Machine-learning estimates for known or invented materials.

We ran ML-DFT (r2SCAN) on ZrSnGe2O8 (I-4m2) and found that its ε∞ is 4.00.

We ran ML-DFT (r2SCAN) on a dilute V solute in Sr (P63/mmc) and found that its heat of solution with respect to the pure elemental solute is 1.57 eV.

We ran ML-DFT (r2SCAN) on ordered BaNiSi1.5Sn0.5 (Cm) and found that its plasma frequency is 3.40 eV.

We ran ML-DFT (r2SCAN) on a (101) slab of Fe9Si (iron silicide) (I4_1/a) and found that its adsorption energy E_ads of H at the r2SCAN level is -0.75 eV.

When the (001) surface of AgSb2 (Pnnm) is calculated with ML-DFT (r2SCAN), the electron work function is 4.50 eV.

We ran ML-r²SCAN+rVV10 on bilayer MnP2F12 (remark: this method failed a lab check) and found that its reversible work of separation per unit interface area is 0.189 J/m^2.

When glassy Al0.39Zn0.23In0.22Mg0.16O1.3 is calculated with ML-r²SCAN+rVV10 (remark: a learned potential made the glass), the ρ is 4.55 g/cm3.

We ran an ML model of a learned potential on amorphous Sb17S14Se69 and found that its ρ is 4.38 g/cm3.

When Sr3Au2H9 (strontium gold hydride) (P4/mnc) is calculated with ML-DFT (r2SCAN), the plasma frequency is 3.29 eV.

When monolayer PtS2 supported on CoSi2 (111) is calculated with ML-r²SCAN+rVV10, the work of separation without relaxation is 0.58 J/m^2.

We ran ML-r²SCAN+rVV10 with HSE06 band edges on Cu (001) in contact with antifluorite-structured Li2O (111) and found that its n-type Schottky barrier is 4.61 eV.

When SSeF2 (P2_1/c) is calculated with ML-HSE06+D3, the estimated electronic band gap is 3.86 eV.